These calculated values have been blurred a little, so none is exact

{"compound": "4H-SiC", "system": "Mg at the Si position complexed with a Si vacancy", "method": "approximate HSE06 hybrid DFT", "remark": "Mg_Si–v_Si(-2) can rearrange into a lower defect; Mg_Si–v_Si(-3) can rearrange into a lower defect; Mg_Si–v_Si can rearrange into a lower defect", "E_c − ε(-3/-2) [eV]": 0.84}
{"compound": "monoclinic HfO2", "space_group": "P21/c", "system": "interstitial H next to interstitial O", "method": "approximate HSE06 hybrid DFT", "ε(+1/+2) − E_v [eV]": 0.29}
{"compound": "ordered ferroelectric Hf0.5Zr0.5O2", "space_group": "Pc", "system": "diffusion of interstitial Al, 3+ charge state", "method": "approximate HSE06 hybrid DFT", "E_m along [1 0 0] [eV]": 2}
{"compound": "corundum Al2O3", "space_group": "R-3c", "system": "diffusion of interstitial F, 1- charge state", "method": "approximate r2SCAN meta-GGA", "three-dimensional migration energy [eV]": 2.11}